Calculated results with some random noise added

## ferroelectric orthorhombic HfO2, tungsten in place of one hafnium atom
approximate HSE06 results
+1/0 level relative to the VBM: 3.12 eV